# Learned estimates of DFT results for possibly hypothetical materials

ML-r2SCAN+rVV10 predicts that a-Ti₂₀.₇Ge₁₂.₇O₆₆.₇ (remark: a learned potential made the glass) has a mean bond distance of 1.867 Å. ML-r2SCAN+rVV10 gives amorphous Sb35In43Se22 (remark: a learned potential made the glass) a mean bond distance of 2.818 Å. ML-r2SCAN+rVV10 predicts that a-In₂₉.₆Ga₇.₁Sn₂.₈O₆₀.₆ (remark: a learned potential made the glass) has a mean bond distance of 2.114 Å. ML-r2SCAN+rVV10 predicts that amorphous Hf53Ti24Fe23 oxide (remark: a learned potential made the glass) has a mean bond distance of 2.057 Å. ML-r2SCAN+rVV10 predicts that a-Si–La–Mg–Al–O–N (26.8 at.% Si, 4.9 at.% La, 3 at.% Mg, 3 at.% Al, 49.8 at.% O and 12.5 at.% N) (remark: a learned potential made the glass) has a mean bond distance of 1.884 Å. ML-r2SCAN+rVV10 predicts that a-Si₂₁.₃Hf₈.₇Pb₄.₉O₆₅ (remark: a learned potential made the glass) has a mean bond distance of 1.910 Å. ML-r2SCAN meta-GGA gives CoTa metallic glass (atomic ratio Co:Ta = 73:27) (remark: a learned potential made the glass) a mean bond distance of 2.623 Å. ML-r2SCAN+rVV10 predicts that a-Zn₃₆.₄In₁₀.₉O₅₂.₇ (remark: a learned potential made the glass) has a mean bond distance of 2.032 Å. ML-r2SCAN+rVV10 gives a-Ca₁₉.₃La₁₈.₄Si₅.₁O₅₇.₂ (remark: a learned potential made the glass) a mean bond distance of 2.371 Å. ML-r2SCAN+rVV10 gives amorphous Nb67Al19S14 oxide (remark: a learned potential made the glass) a mean bond distance of 1.881 Å. ML-r2SCAN+rVV10 gives amorphous La72B28 oxide (remark: a learned potential made the glass) a mean bond distance of 2.336 Å. ML-r2SCAN+rVV10 predicts that a-Zn₂₄.₈In₉.₇Si₆.₆Ba₃.₁O₅₅.₈ (remark: a learned potential made the glass) has a mean bond distance of 2.077 Å. ML-r2SCAN+rVV10 predicts that amorphous Sn76Hf14In10 oxide (remark: a learned potential made the glass) has a mean bond distance of 2.084 Å. ML-r2SCAN+rVV10 predicts that a-SiN₀.₇₂₄ (mass density 2.463 g cm⁻³) (remark: a learned potential made the glass) has a mean bond distance of 1.941 Å. ML-r2SCAN+rVV10 gives a-Pb0.51S0.37Si0.12 (remark: a learned potential made the glass) a mean bond distance of 2.678 Å. ML-r2SCAN+rVV10 predicts that amorphous Hf62Si29La9 oxide (remark: a learned potential made the glass) has a mean bond distance of 2.055 Å. ML-r2SCAN+rVV10 gives a-GeSi:H (20 at.% Ge, 67 at.% Si and 13 at.% H, mass density 2.346 g cm⁻³) (remark: a learned potential made the glass) a mean bond distance of 2.342 Å. ML-r2SCAN+rVV10 gives amorphous La50Lu50 oxynitride with 50% N (remark: a learned potential made the glass) a mean bond distance of 2.382 Å. ML-r2SCAN+rVV10 predicts that a-AlPSe (atomic ratio Al:P:Se = 38:33:29) (remark: a learned potential made the glass) has a mean bond distance of 2.325 Å. ML-r2SCAN+rVV10 predicts that a-GeSiTe (atomic ratio Ge:Si:Te = 5:39:56) (remark: a learned potential made the glass) has a mean bond distance of 2.515 Å. ML-r2SCAN+rVV10 predicts that amorphous Ga78Hf22 oxide (remark: a learned potential made the glass) has a mean bond distance of 1.950 Å. ML-r2SCAN+rVV10 gives amorphous Zn26As20Se54 (remark: a learned potential made the glass) a mean bond distance of 2.428 Å. ML-r2SCAN meta-GGA predicts that FeCoB metallic glass (atomic ratio Fe:Co:B = 77:7:16) (remark: a learned potential made the glass) has a mean bond distance of 2.493 Å. ML-r2SCAN+rVV10 gives a-SiB₁.₆₈₈C₃.₅₆₂ (mass density 2.609 g cm⁻³) (remark: a learned potential made the glass) a mean bond distance of 1.687 Å. ML-r2SCAN+rVV10 predicts that amorphous Zr41Si30Mg26Hf3 oxynitride with 36% N (remark: a learned potential made the glass) has a mean bond distance of 2.022 Å. ML-r2SCAN+rVV10 predicts that amorphous Si13S37Te50 (remark: a learned potential made the glass) has a mean bond distance of 2.461 Å. ML-r2SCAN+rVV10 predicts that a-SiC₀.₁₂₄ (mass density 2.202 g cm⁻³) (remark: a learned potential made the glass) has a mean bond distance of 2.291 Å. ML-r2SCAN+rVV10 gives a-Si–Y–O–N (30.4 at.% Si, 8.6 at.% Y, 36 at.% O and 25 at.% N) (remark: a learned potential made the glass) a mean bond distance of 1.893 Å. ML-r2SCAN meta-GGA gives WFeB metallic glass (atomic ratio W:Fe:B = 42:33:25) (remark: a learned potential made the glass) a mean bond distance of 2.577 Å. ML-r2SCAN meta-GGA gives NiCaB metallic glass (atomic ratio Ni:Ca:B = 48:16:36) (remark: a learned potential made the glass) a mean bond distance of 2.522 Å. ML-r2SCAN+rVV10 gives a-AgTeSeS (atomic ratio Ag:Te:Se:S = 50:4:13:33) (remark: a learned potential made the glass) a mean bond distance of 2.641 Å. ML-r2SCAN+rVV10 predicts that a-Si–Sr–O–N (28.1 at.% Si, 13.2 at.% Sr, 37.6 at.% O and 21.1 at.% N) (remark: a learned potential made the glass) has a mean bond distance of 2.105 Å.